Learned estimates of DFT results for real and hypothetical materials (not first-principles results).

β-Al0.75In0.25GaO3/β-AlGaO3 on β-Al1.25In0.25Ga0.5O3(−201); an ML model of a dielectric-dependent hybrid with spin–orbit coupling (remark: this method failed a lab check); conduction band offset (β-AlGaO3 relative to β-Al0.75In0.25GaO3): 0.3 eV
CoAl on top of AlN(0001); ML-DFT (r2SCAN); interface energy per unit area: 2.2 J m⁻²
Cu2MgGeSe4 (space group Pmn21); ML-r2SCAN+rVV10; total (electronic + ionic) dielectric constant: 11
Pd3Re (space group P63/mmc); ML-DFT (r2SCAN); ωp: 4.3 eV
FrKH2 (space group R-3m); ML-r2SCAN+rVV10; bulk elastic modulus: 13 GPa
Y5Ga3 (space group C2/m); ML-DFT (r2SCAN); estimated Eg: 0.0 eV
TaS2/1L-GaSe contact; ML-r2SCAN+rVV10; work of adhesion W_adh for rigid separation: 0.3 J m⁻²
a-SiO2/GeO_x/a-HfO2 (3.6×10¹⁴ Ge atoms/cm² in the interlayer); ML-DFT (r2SCAN) (remark: a learned potential made the glass; this method failed a lab check; the HfO2 is largely crystalline); ΔVth: -0.06 V